Learned estimates of DFT results for materials that may not exist (not calculations)

Crystal, Symmetry, Functional, Density of states at the Fermi energy including spin-orbit interaction [per eV per atom]
tetragonal TaHfGa, P4/nmm, ML-DFT-r2SCAN, 0.639